- ZrTi4As4(31-2) slab (space group C2/m): ML-r²SCAN work function 3.95 eV
- TiRhCd2 (space group Cmcm), (170) surface: ML-r²SCAN work function 4.05 eV
- CuHf6N4 (space group P-3m1), (01-13) surface: ML-r²SCAN work function 3.33 eV
- Mn2TiC2(01-12) slab (space group P-3m1): ML-r²SCAN work function 4.09 eV